Surrogate-model predictions

Calculations on P4/nmm PaAs2(001) on Fd-3m LaRu2(111) with ML-r2SCAN+rVV10 yield a separation work of 1.99 J/m2.
Calculations on Ni(001) in contact with fluorite-type NiSi2(110) with ML-r2SCAN+rVV10 (remark: this method has passed no lab check, and failed one on pairs that react) yield an ideal work of separation (W_sep) of 4.22 J/m2.
With ML-r2SCAN+rVV10, we obtain for SnO2(101) covered by Sc2C(0001) (remark: this method failed a lab check: work of separation) a separation work of 5.31 J/m2.
Calculations on Co2MnSi(111) covered by Zr3Al3C5(0001) with ML-r2SCAN+rVV10 yield a separation work of 3.42 J/m2.
Calculations on Ti2GaC(0001) covered by Ti3InN(111) with ML-r2SCAN+rVV10 yield a separation work of 4.74 J/m2.
Calculations on Pt(001) in contact with CrB-type NbB(111) with ML-r2SCAN+rVV10 (remark: this method has passed no lab check, and failed one on pairs that react) yield an ideal work of separation (W_sep) of 5.5 J/m2.
Calculations on CrN(100) covered by CuSbS2(001) with ML-r2SCAN+rVV10 yield a separation work of 0.88 J/m2.
Calculations on Pna21 MgGeN2(010) on Fm-3m MgO(100) with ML-r2SCAN+rVV10 yield a separation work of 0.87 J/m2.
Calculations on Ga(001) covered by PrHg(110) with ML-r2SCAN+rVV10 yield a separation work of 1.92 J/m2.
With ML-r2SCAN+rVV10, we obtain for La(111) in contact with wurtzite-type BeO(10−10) (remark: this method failed a lab check: a work of adhesion's change between two substrates) an ideal work of separation (W_sep) of 0.85 J/m2.
With ML-r2SCAN+rVV10, we obtain for Nb3Sn(100) covered by ZrSi2(001) a separation work of 3.23 J/m2.
With ML-r2SCAN+rVV10, we obtain for Fm-3m PbSe(111) on I-42d AgGaTe2(101) a separation work of 0.32 J/m2.
With ML-r2SCAN+rVV10, we obtain for MgO2H2(0001) covered by LaPt2(110) (remark: this method failed a lab check: work of separation) a separation work of 1.12 J/m2.
Calculations on SrCu2O2(100) covered by Si2N2O(110) with ML-r2SCAN+rVV10 yield a separation work of 2.41 J/m2.
Calculations on Fm-3m ThSe(100) on Immm V3B4(001) with ML-r2SCAN+rVV10 yield a separation work of 2.51 J/m2.
With ML-r2SCAN+rVV10, we obtain for Na(110) in contact with Ti-ended 211 MAX-type Ti2AlN(0001) (remark: this method has passed no lab check, and failed one on pairs that react) an ideal work of separation (W_sep) of 1.57 J/m2.